Estimated by a model fitted to DFT

Calculations on a complex of As substituting for O and Mo at a Hf site in monoclinic HfO2 with ML-predicted HSE06 yield a binding energy (positive if they attract) (between neutral defects) of 2.01 eV.
Calculations on N(i) in the +2 charge state in SiC (P63mc) (4H) with estimated r2SCAN yield a migration energy of 2.17 eV.
Calculations on the F_N-Sn_Ga pair in wurtzite GaN with ML-predicted HSE06 yield a binding energy (positive if they attract) (F_N(+2) + Sn_Ga(+1) → F_N–Sn_Ga(+3)) of -1.38 eV.
With ML-predicted HSE06, we obtain for Si on O's site next to Sr on Ga's site in monoclinic Ga2O3 a binding energy (positive if they attract) (Si_O(+4) + Sr_Ga(-1) → Si_O–Sr_Ga(+3)) of 2.09 eV.